Estimates for ideal, clean interfaces

With ML-estimated r2SCAN+rVV10, we obtain for face-centered cubic Pt(111) grown on hexagonal NbSi₂(101̄0) a work of separation (WoS) of 4.9 J/m2.

With ML-estimated r2SCAN+rVV10, we obtain for α-Al(110) grown on hexagonal Zr₅Al₃C(101̄0) a work of separation (WoS) of 2.85 J/m2.